Estimated by a model fitted to DFT

Task: estimate the ML-estimated r2SCAN+rVV10 result for a trigonal BaMg<sub>2</sub>As<sub>2</sub>(0001)/rhombohedral antimony telluride (0001) junction.
Answer: interfacial work of separation 0.55 J/m²

Task: estimate the ML-estimated r2SCAN+rVV10 result for C2/c Ta6S(10-1) on P2/c ScNbO4(010) (remark: this method failed a lab check: work of separation).
Answer: interfacial work of separation 1.81 J/m²